Properties predicted by machine learning for real and hypothetical materials

Mg2Al2Se5 [P-3m1, no. 164], 300 K by ML-r2SCAN+rVV10 => isochoric heat capacity per unit volume 1.6 MJ/(m³ K)
BaCaSi [P4/nmm, no. 129], 300 K by ML-DFT-r2SCAN => isochoric heat capacity per unit volume 1.2 MJ/(m³ K)
NaCrF4 [C2/m], at 300 K by ML-r2SCAN+U+rVV10 => isochoric heat capacity per unit volume 2.7 MJ/(m³ K)
Ge2S3 [R-3], at 300 K by ML-r2SCAN+rVV10 => isochoric heat capacity per unit volume 1.5 MJ/(m³ K)
SrY2Si2O7Cl2 [P-1], at 300 K by ML-DFT-r2SCAN => isochoric heat capacity per unit volume 2.1 MJ/(m³ K)
GaHgS2 [Cm, no. 8], 300 K by ML-DFT-r2SCAN => isochoric heat capacity per unit volume 1.6 MJ/(m³ K)
Ca2V2O7 [C2/m, no. 12], 300 K by ML-DFT-r2SCAN => isochoric heat capacity per unit volume 2.1 MJ/(m³ K)
Sr2CaMg6P6 [P-1], at 300 K by ML-r2SCAN+rVV10 => isochoric heat capacity per unit volume 1.7 MJ/(m³ K)
In7TlSb8 [P4322, no. 95], 300 K by ML-r2SCAN+rVV10 => isochoric heat capacity per unit volume 1.2 MJ/(m³ K)
Sr3CaBi8O16 [P1, no. 1], 300 K by ML-r2SCAN+U => isochoric heat capacity per unit volume 2.0 MJ/(m³ K)
Ta2ZnHgF14 [P2221, no. 17], 300 K by ML-DFT-r2SCAN => isochoric heat capacity per unit volume 2.4 MJ/(m³ K)
InCrSe3 [Pnma, no. 62], 300 K by ML-DFT-r2SCAN => isochoric heat capacity per unit volume 1.5 MJ/(m³ K)
Ta6Ge3Se14O7 [Pmc21, no. 26], 300 K by ML-DFT-r2SCAN => isochoric heat capacity per unit volume 1.7 MJ/(m³ K)
Cs2PdP2 [Cmcm, no. 63], 300 K by ML-r2SCAN+rVV10 => isochoric heat capacity per unit volume 1.3 MJ/(m³ K)
TiPb3I10Br2 [Cm, no. 8], 300 K by ML-r2SCAN+U+rVV10 => isochoric heat capacity per unit volume 1.0 MJ/(m³ K)
FrCsZr2Cu2O6 [C2, no. 5], 300 K by ML-DFT-r2SCAN => isochoric heat capacity per unit volume 1.8 MJ/(m³ K)
ErY2CuO6 [P-42c, no. 112], 300 K by ML-DFT-r2SCAN => isochoric heat capacity per unit volume 2.6 MJ/(m³ K)
SrCd2O3 [Immm], at 300 K by ML-DFT-r2SCAN => isochoric heat capacity per unit volume 2.5 MJ/(m³ K)
Al4SnSb2As2Se2S2 [C2/c, no. 15], 300 K by ML-r2SCAN+rVV10 => isochoric heat capacity per unit volume 1.4 MJ/(m³ K)
ZnRuI4 [F-43m, no. 216], 300 K by ML-r2SCAN+rVV10 => isochoric heat capacity per unit volume 1.2 MJ/(m³ K)
SrCuS2(S2) [P-1, no. 2], 300 K by ML-DFT-r2SCAN => isochoric heat capacity per unit volume 1.7 MJ/(m³ K)
RbAs [P212121, no. 19], 300 K by ML-r2SCAN+rVV10 => isochoric heat capacity per unit volume 1.2 MJ/(m³ K)
LiWMoO3(PO4)2 [Cm], at 300 K by ML-r2SCAN+U => isochoric heat capacity per unit volume 2.2 MJ/(m³ K)
BaCu2GeSeS3 [P1, no. 1], 300 K by ML-DFT-r2SCAN => isochoric heat capacity per unit volume 1.6 MJ/(m³ K)
Al3In16TeCl25 [P21/c, no. 14], 300 K by ML-r2SCAN+rVV10 => isochoric heat capacity per unit volume 1.3 MJ/(m³ K)
BaPt4As6 [C2/c, no. 15], 300 K by ML-DFT-r2SCAN => isochoric heat capacity per unit volume 1.9 MJ/(m³ K)
MgCl2 [Pa-3, no. 205], 300 K by ML-DFT-r2SCAN => isochoric heat capacity per unit volume 1.8 MJ/(m³ K)
Sc4TiO8 [C2/m, no. 12], 300 K by ML-DFT-r2SCAN => isochoric heat capacity per unit volume 2.6 MJ/(m³ K)
B6O3N4 [P-62m], at 300 K by ML-DFT-r2SCAN => isochoric heat capacity per unit volume 1.8 MJ/(m³ K)
Li8Ta7NbTe8O48 [P-1, no. 2], 300 K by ML-DFT-r2SCAN => isochoric heat capacity per unit volume 2.7 MJ/(m³ K)
Mg(BF4)2 [C2/m, no. 12], 300 K by ML-DFT-r2SCAN => isochoric heat capacity per unit volume 2.5 MJ/(m³ K)
Rh2GeO5 [P-1], at 300 K by ML-DFT-r2SCAN => isochoric heat capacity per unit volume 2.7 MJ/(m³ K)